A fitted model's guesses for possibly hypothetical materials.

Calculations on a (001) slab of LuHfYRu3 in No. 99 with ML-RPBE yield an adsorption energy of N by RPBE of -0.9 eV. With an ML model of the study of adsorption in HSE06 (starting from r²SCAN's structures), we obtain for the (001) surface of LuHfTiOs3 in P4mm an adsorption energy of F by HSE06 of -2.2 eV. With ML-r2SCAN, we obtain for a (221) slab of Bi2(SO3)2(SO4) in No. 15 an adsorption energy of H by r2SCAN of 0.6 eV. With ML-RPBE, we obtain for a (10-12) slab of LaNiB in No. 194 an adsorption energy of NH2 by RPBE of -1.0 eV. With an ML model of the study of adsorption in HSE06 (starting from r²SCAN+rVV10's structures), we obtain for a (001) slab of Lu2Te3 in No. 70 an adsorption energy of S by HSE06 of -0.2 eV. Calculations on a (111) slab of VNi12CoMg2 in No. 139 with ML-RPBE yield an adsorption energy of Cl by RPBE of -1.5 eV. With ML-r2SCAN, we obtain for the (101) surface of Hf3Sn2Sb4 in Pnma an adsorption energy of H by r2SCAN of -0.7 eV. With an ML model of the study of adsorption in HSE06 (starting from r²SCAN's structures), we obtain for a (001) slab of MoP in No. 129 an adsorption energy of N by HSE06 of -0.1 eV. Calculations on a (130) slab of Sr2Pt5Si3 in No. 72 with ML-r2SCAN yield an adsorption energy of OH by r2SCAN of -1.4 eV. Calculations on a (132) slab of Mg6Ir5In in No. 65 with ML-RPBE yield an adsorption energy of C by RPBE of 1.5 eV. With an ML model of the study of adsorption in HSE06 (starting from r²SCAN's structures), we obtain for a (001) slab of Co3Ni5 in No. 123 an adsorption energy of CO by HSE06 of -1.7 eV. Calculations on the (11-3) surface of Ba2SrWO6 in P21/c with ML-r2SCAN yield an adsorption energy of O by r2SCAN of 1.4 eV.